Machine-learning estimates, not calculations

formula	functional	ideal work of separation [J m-2]
cubic carbon(110) grown on rhombohedral barium hexafluorotitanate (10-10)	ML-predicted r2SCAN+rVV10	0.29